Estimates, from a fitted model

For each compound: ML-estimated elastic constant c11 [gigapascals]; ML-estimated Debye temperature θ_D [K]; ML-estimated formation enthalpy [eV/atom]
TbAl$_{3}$, 120 391 -0.46
Cs3HoCl6, 34 148 -2.48
Ag$_{3}$PSe$_{3}$ (R3m, #160), 46 131 -0.15
Ti$_{0.52}$V$_{0.48}$, 150 271 -0.02
Ga$_{5}$Zn$_{3}$, 100 297 -0.05
Tb0.7La0.3, 58 155 -0.05
HfFe6Sn6, 200 343 -0.12
Ba$_{0.15}$Sr$_{0.85}$Sm$_{2}$Al$_{2}$O$_{7}$, 300 572 -3.63
SmAgTe$_{3}$, 90 180 -0.88
KLiO (P4/nmm, #129), 90 409 -1.65
Al$_{3}$AgCSe$_{2}$S, 110 310 -0.72
Ge$_{3}$Yb$_{2}$O$_{9}$, 210 428 -2.67
GaPd$_{0.75}$Pt$_{2.25}$, 300 264 -0.48
Ru0.75Co0.25, 440 500 0.04
Rb$_{2}$AgBiBr$_{6}$, 40 139 -1.22
TbSb$_{12}$Ru$_{4}$, 180 262 -0.34